Estimates, from a fitted model

Columns: ML-estimated average volume per atom [Å³]; ML-estimated Young's modulus E [GPa]; ML-estimated formation energy [eV/atom]
ScHS 12.87 176 -1.5
TlZnSBrO4 18.50 33.9 -1.5
Li2W7O22 12.70 119 -2.2
SrAg2P4O12 13.29 65 -2.3
Te8H4Cl2INO 24.0 25.2 -0.23
Ce0.08Eu0.92IrSi3 17.69 159 -0.78
SiCu1.92Ni0.08 12.57 150 -0.10
InP0.93Sb0.07 25.9 81 -0.33
S5Sb2 24.7 31.0 -0.21
LiVGe2Se6 23.4 41.1 -0.64
Sr2Cd2As3 26.3 72 -0.9
BiH6IO4 13.00 27.5 -0.9
Na2Y2Ga2WO10 12.18 136 -2.7
H12I2O13 9.51 29.1 -0.72
Nb4Te8B 25.3 72 -0.58
K2CeBr6 35.0 17.6 -2.0
LaFe4B 14.06 146 -0.15
TmS3 20.6 74 -1.5
HoAgTe2O8 13.32 117 -1.7
CdAs20H14O10 16.62 24.6 -0.44
K15In2Sn3As11 32.3 27.1 -0.55
Eu4Fe3S6F4 17.78 91 -2.3
Li4Co7Sb6O24 10.77 164 -1.7
Nb2AlAs 16.96 218 -0.57
Li6GeBr2N2 15.45 64 -1.0
Cs6GeBi4Cl20 32.6 19.4 -1.6
Er3CuCd4 22.9 88 -0.35
CePAu 21.8 114 -1.1
Ca2MnGaS5 21.7 67 -1.6
Al4CuO9 [No. 85] 10.05 223 -2.7
Ti2Ag2As2S11 21.0 42.0 -0.55
Sc3V2O8 10.76 201 -3.3